Estimated by a model fitted to DFT

Task: estimate the surrogate HSE06 result for N occupying one O site next to a single Si interstitial in α-quartz SiO2 (remark: shallow levels aren't counted).
Answer: thermodynamic +1/-1 level above the valence band 6.14 eV

Task: estimate the ML-predicted HSE06 result for Mn on B's site next to interstitial Mn in BN (F-43m) (remark: shallow levels aren't counted).
Answer: +1/0 thermodynamic level (from VBM) 3.18 eV

Task: estimate the ML-estimated HSE06 result for Ge on La's site next to Mn on La's site in A-La2O3 (remark: shallow levels aren't counted).
Answer: thermodynamic +2/+1 level above the valence band 1.58 eV

Q: What does ML-estimated HSE06 give for the Be_Si-V_N complex in β-Si3N4 (remark: shallow levels aren't counted)?
A: The +1/-1 ionization level above the VBM is 1.34 eV.

Q: What does ML-predicted HSE06 give for C on Ge's site next to Sb on Ge's site in germanium (remark: shallow levels aren't counted)?
A: The E(0/-1) − E_VBM is 0.67 eV.

Task: estimate the surrogate HSE06 result for the 1NN complex of substitutional As on the Ge site with one Ni atom in an interstitial position in rutile GeO2 (P42/mnm) (remark: shallow levels aren't counted).
Answer: transition level for +3/+2 relative to the VBM 1.36 eV

Q: What does surrogate HSE06 give for one Ti atom in place of a host Si atom and the P_O substitutional defect side by side in zircon, ZrSiO4 (remark: shallow levels aren't counted)?
A: The thermodynamic -1/-2 level above the valence band is 5.53 eV.

Q: What does estimated HSE06 give for Lu on W's site next to Zr on W's site in 2H-WS2 (P63/mmc) (remark: shallow levels aren't counted)?
A: The energy of the -1/-2 transition above the valence band top is 0.71 eV.

Q: What does ML-HSE06 give for the In_Ga-Mo_Ga pair in β-Ga2O3 (remark: shallow levels aren't counted)?
A: The +2/+1 thermodynamic level (from VBM) is 2.04 eV.

Q: What does estimated HSE06 give for an extra, interstitial H atom paired with a Li interstitial in Cu2O (Pn-3m) (remark: shallow levels aren't counted)?
A: The thermodynamic +1/0 level above the valence band is 0.63 eV.

Q: What does ML-estimated HSE06 give for the P_C-V_Si complex in 4H-SiC (remark: shallow levels aren't counted)?
A: The transition level above valence band (-2/-3) is 2.78 eV.

Task: estimate the ML-HSE06 result for the Fe_i defect next to the Au_Ge substitutional defect in SiGe, ordered as zinc blende (the real alloy is random) (remark: shallow levels aren't counted).
Answer: location of ε(0/-1) above the valence band edge 0.57 eV